Estimated by a model fitted to DFT

## wurtzite GaN, Re_Ga-Si_N pair
surrogate HSE06 results
fixed-charge binding energy for Re_Ga(+2) + Si_N(-1) → Re_Ga–Si_N(+1): 2.03 eV

## ferroelectric orthorhombic HfO2, Fe-on-Hf substitution adjacent to an extra Cu atom between lattice sites
surrogate HSE06 results
energy lowering upon pairing, Fe_Hf(-2) + Cu_i(+1) → Fe_Hf–Cu_i(-1): 1.09 eV

## beta-Ga2O3 [C2/m], nearest-neighbor pair of a Mo atom occupying a Ga site and a Cl atom occupying an O site
ML-HSE06 results
association energy for Cl_O(+1) + Mo_Ga(+1) → Cl_O–Mo_Ga(+2): -0.56 eV

## monoclinic ZrO2, 1NN complex of N at a site normally held by O with an extra C atom between lattice sites
surrogate HSE06 results
E_B (neutral): 2.76 eV

## 4H-SiC, O_C substitutional defect directly beside the F_Si substitutional defect
ML-predicted HSE06 results
neutral-state association energy: 4.33 eV

## α-Al2O3, Be_Al-Fe_Al complex
ML-predicted HSE06 results
reaction energy gain for Be_Al(-1) + Fe_Al(0) → Be_Al–Fe_Al(-1): 0.21 eV

## wurtzite AlN, interstitial N in the first coordination shell of C substituting for N
ML-estimated HSE06 results
binding energy at E_F = mid-gap: 1.55 eV

## diamond cubic Si [Fd-3m], first-neighbour pair formed by a single Li interstitial and a single Cr interstitial
ML-HSE06 results
binding energy with pair and constituents neutral: 0.34 eV